Compound; Symmetry; Functional; Result
Sr2RhZn3Sn4; P-3m1; ML-r2SCAN; sunlight absorbed by an opaque piece 39.1 %
Mn2AgPt2Au3; I4/mmm; ML-r2SCAN; elastic constant (C44) 70.5 GPa